Estimated by a model fitted to DFT

compound & space group & system & method & remark & result \\
\hline
alpha-aluminium oxide & R$\bar{3}$c, no. 167 & zinc-cadmium pair (Zn$_{\mathrm{Al}}$–Cd$_{\mathrm{Al}}$) & ML-predicted hybrid DFT (HSE06) & shallow levels aren't counted & double acceptor level (-/2-) below E$_c$ 6.36 eV \\
cadmium(II) telluride (CdTe) & - & zirconium diffusing interstitially, q=+4 & ML-DFT (r2SCAN) & - & migration barrier 1.55 eV \\
tungstenite (tungsten disulphide) & P6$_3$/mmc, no. 194 & carbon-phosphorus pair (C$_{\mathrm{i}}$–P$_{\mathrm{W}}$) & estimated hybrid DFT (HSE06) & - & association energy for (P$_{\mathrm{W}}$–C$_{\mathrm{i}}$)$^{-}$ formed from P$_{\mathrm{W}}^{-}$ + C$_{\mathrm{i}}^{0}$ (isolated defects minus complex) 1.13 eV \\
monoclinic ZrO2 & P21/c & As on O's site next to Hf on Zr's site & ML-hybrid DFT (HSE06) & - & association energy for (As$_{\mathrm{O}}$–Hf$_{\mathrm{Zr}}$)$^{3+}$ formed from As$_{\mathrm{O}}^{3+}$ + Hf$_{\mathrm{Zr}}^{0}$ (isolated defects minus complex) 0.11 eV \\